Estimates for ideal, clean interfaces

| Formula | Functional | Remark | Work of separation [J/m²] |
|---|---|---|---|
| cubic IrSb3 (110)/cubic MgSe2 (110) | ML-predicted r2SCAN+rVV10 | - | 1.35 |
| hexagonal Ni3N (0001)/tetragonal In (110) | ML-predicted r2SCAN+rVV10 | - | 2.84 |
| cubic Rb2O (111)/tetragonal LaCuOSe (101) | ML-predicted r2SCAN+rVV10 | - | 1.05 |
| B-terminated TaB2 (0001) with a La (001) overlayer | ML-predicted r2SCAN+rVV10 | this method has passed no lab check, and failed one on pairs that react | 3.65 |
| orthorhombic Cr3C2 (001)/monoclinic Ca3WO6 (10-1) | ML-predicted r2SCAN+rVV10 | this method failed a lab check: work of separation | 1.98 |
| Zr(0001) on Re-ended ReB2(0001) (rhenium diboride structure) | ML-predicted r2SCAN+rVV10 | this method has passed no lab check, and failed one on pairs that react | 4.84 |
| Fm-3m Co(110) on Pnma Ni2Ge(100) | ML-predicted r2SCAN+rVV10 | - | 3.44 |
| P-3m1 Mg3Sb2(0001) on Pm-3m LaAlO3(110) | ML-predicted r2SCAN+rVV10 | - | 1.25 |
| tetragonal MoO2 (101)/tetragonal Ti5Te4 (110) | ML-predicted r2SCAN+rVV10 | - | 1.43 |
| Fd-3m YIr2(100) on Pnma HfSi(210) | ML-predicted r2SCAN+rVV10 | - | 3.77 |
| tetragonal Ta5Si3 (101)/cubic NdB6 (111) | ML-predicted r2SCAN+rVV10 | - | 3.11 |
| cubic MgCu2 (111)/hexagonal Na3P (10-10) | ML-predicted r2SCAN+rVV10 | this method failed a lab check: work of separation | 1.43 |
| tetragonal PbTiO3 (100)/monoclinic Ca3WO6 (001) | ML-predicted r2SCAN+rVV10 | - | 2.94 |
| cubic CaO (100)/cubic KI (100) | ML-predicted r2SCAN+rVV10 | - | 0.28 |
| Ni(111) on C(0001) (graphite structure) | ML-predicted r2SCAN+rVV10 | this method failed its lab check | 0.42 |
| hexagonal ZrTe (10-10)/orthorhombic FeP2 (101) | ML-predicted r2SCAN+rVV10 | this method failed a lab check: work of separation | 1.62 |
| OsB2 (110) with a V (110) overlayer | ML-predicted r2SCAN+rVV10 | this method has passed no lab check, and failed one on pairs that react | 5.41 |
| tetragonal TiAl (001)/cubic Li3Sb (100) | ML-predicted r2SCAN+rVV10 | this method failed a lab check: work of separation | 1.91 |
| rhombohedral Ti8C5 (01-12)/hexagonal Sm (0001) | ML-predicted r2SCAN+rVV10 | - | 2.57 |
| tetragonal CuAlS2 (110)/cubic Lu2O3 (110) | ML-predicted r2SCAN+rVV10 | - | 1.82 |
| hexagonal MoP (10-10)/cubic Pd (111) | ML-predicted r2SCAN+rVV10 | - | 4 |
| rhombohedral Ti5Al2C3 (0001)/orthorhombic PdGe (011) | ML-predicted r2SCAN+rVV10 | - | 3.51 |
| P63/mmc Pt2B(0001) on P63/mcm Ti5Si3(10-10) | ML-predicted r2SCAN+rVV10 | - | 5.04 |
| 4H-type SiC (11−20) with a Rh (001) overlayer | ML-predicted r2SCAN+rVV10 | this method failed its lab check | 4.3 |